Surrogate-model predictions

With estimated r2SCAN, we obtain for Hf migration by the interstitial mechanism in GaAs (F-43m) (zinc-blende, charge +4) a migration barrier of 2.08 eV. With surrogate HSE06, we obtain for the (V_C–Si_C) defect complex in 4H-carborundum (P6₃mc) (remark: shallow levels aren't counted) a transition level below conduction band (+1/0) of 1.62 eV.